At the ML-r2SCAN level, AuPd14Zr (space group P4/mmm) shows a formation energy from the elements of -0.24 eV atom⁻¹.
According to ML-r2SCAN, Ag5Pt5Ge2 (space group C2/m) has a formation energy from the elements of -0.16 eV atom⁻¹.
According to ML-r2SCAN, Tl2MoSe4 (space group Pnma) has a formation energy from the elements of -0.48 eV atom⁻¹.
At the ML-r2SCAN level, Al2In14Mo7O45 (space group P42/mnm) shows a formation energy from the elements of -2.00 eV atom⁻¹.
According to ML-r2SCAN, Fe4Y3 (space group Cmcm) has a formation energy from the elements of 0.08 eV atom⁻¹.
According to ML-r2SCAN+rVV10, C16H12CrN2O4 (space group Cmcm) has a formation energy from the elements of -0.21 eV atom⁻¹.
According to ML-r2SCAN+rVV10, AgAmCl18Cs2Tc3Tl3 (space group Fm-3m) has a formation energy from the elements of -1.46 eV atom⁻¹.
According to ML-r2SCAN, Mn3Ni12Sb (space group P4/mmm) has a formation energy from the elements of -0.16 eV atom⁻¹.
At the ML-HSE06 level, Li2Pt(IO3)6 (space group P3) shows a formation energy from the elements of -0.44 eV atom⁻¹.
At the ML-r2SCAN level, Ag8Au2Mg (space group C2/m) shows a formation energy from the elements of -0.09 eV atom⁻¹.
According to ML-r2SCAN, CdO5SiZr (space group C2/c) has a formation energy from the elements of -2.86 eV atom⁻¹.
At the ML-r2SCAN level, Pu2S6U (space group Immm) shows a formation energy from the elements of -1.88 eV atom⁻¹.
At the ML-r2SCANh level, Ra2MgB6O12 (space group R-3) shows a formation energy from the elements of -2.87 eV atom⁻¹.
At the ML-r2SCAN level, Ga5Pt2 (space group R3m) shows a formation energy from the elements of -0.47 eV atom⁻¹.
According to ML-r2SCAN+rVV10, O2Tl2Y3 (space group R-3m) has a formation energy from the elements of -2.05 eV atom⁻¹.
According to ML-r2SCAN+U, CaF7Li4 (space group F-43m) has a formation energy from the elements of -3.15 eV atom⁻¹.
At the ML-r2SCAN level, Co6Fe3Mo3Pd8Ru4 (space group I-4m2) shows a formation energy from the elements of 0.03 eV atom⁻¹.
At the ML-r2SCAN level, In8Y (space group Cm) shows a formation energy from the elements of -0.18 eV atom⁻¹.
According to ML-r2SCAN, Cu9Ni6Sb5 (space group R32) has a formation energy from the elements of -0.03 eV atom⁻¹.
According to ML-HSE06, GeHf2O8Ti (space group I-42m) has a formation energy from the elements of -3.03 eV atom⁻¹.
At the ML-r2SCAN level, Au3Ge4ScSr2 (space group P-4m2) shows a formation energy from the elements of -0.62 eV atom⁻¹.
At the ML-r2SCAN level, AgPdSc2 (space group Fm-3m) shows a formation energy from the elements of -0.57 eV atom⁻¹.
According to ML-r2SCAN, Ca7Ge16O40Pt (space group Pm) has a formation energy from the elements of -2.14 eV atom⁻¹.
According to ML-r2SCAN, FeS2Zn (space group P-4m2) has a formation energy from the elements of -0.75 eV atom⁻¹.